A fitted model's guesses for materials that may not exist (not calculations).

ML-r²SCAN+rVV10 with HSE06 band edges run on monoclinic Bi2Se3O10(100) covered by cubic CoSi(111) (remark: this method failed a lab check) finished: barrier height ΦBn = 1.57 eV
ML-r²SCAN+rVV10 run on bilayer Y2Te2Se (remark: this method failed a lab check) finished: work of separation = 0.265 J/m2
ML-r²SCAN on a learned potential's paths run on Ba4GeTi3O12 (I4mm), Ba_i migration, ion charge: 2, path: the easiest finished: diffusion barrier = 0.18 eV
ML-r²SCAN+rVV10 run on Cd(0001)/1L h-BN contact finished: ideal work of separation (unrelaxed) = 0.32 J/m2